Nb6C5 contact on Cd2SeTe(001) / ML-r2SCAN with HSE06 band edges (remark: this method failed a lab check) / hole barrier: 1.09 eV
Ca3Au on AlP(110) / ML-r2SCAN with HSE06 band edges (remark: this method failed a lab check) / hole barrier: 1.77 eV
Gd contact on SiGe(001) / ML-r2SCAN with HSE06 band edges (remark: this method failed a lab check; 4f levels left out) / hole barrier: 0.78 eV
NiB contact on AlGaSb2(001) / ML-r2SCAN with HSE06 band edges (remark: this method failed a lab check) / hole barrier: 0.36 eV
VH2 contact on AlGaN2(0001) / ML-r2SCAN with HSE06 band edges (remark: this method failed a lab check) / hole barrier: 2.97 eV
TiZn3 contact on Ge(111) / ML-r2SCAN with HSE06 band edges (remark: this method failed a lab check) / hole barrier: 0.15 eV
Nb3Au2 on GaN(0001) / ML-r2SCAN with HSE06 band edges (remark: this method failed a lab check) / hole barrier: 2.58 eV
Ru2B3 on 6H-SiC(000-1) / ML-r2SCAN with HSE06 band edges (remark: this method failed a lab check) / hole barrier: 1.99 eV
VIr3 on Si(111) / ML-r2SCAN with HSE06 band edges (remark: this method failed a lab check) / hole barrier: 0.42 eV
LaZn5 on Ge(001) / ML-r2SCAN with HSE06 band edges (remark: this method failed a lab check) / hole barrier: 0.28 eV
ScAu on AlN(000-1) / ML-r2SCAN with HSE06 band edges (remark: this method failed a lab check) / hole barrier: 3.73 eV
WB2 contact on CdSe(0001) / ML-r2SCAN with HSE06 band edges (remark: this method failed a lab check) / hole barrier: 1.72 eV